Surrogate-model predictions

Task: estimate the ML-estimated r²SCAN+rVV10 result for Pnma SrSnO3(010) on I-4 ZnGa2Se4(100).
Answer: work of separation 0.38 J m-2

Task: estimate the ML-estimated r²SCAN+rVV10 result for MoO2(100) [P4_2/mnm] covered by NbGe2(10-11) [P6_222].
Answer: work of separation 1.4 J m-2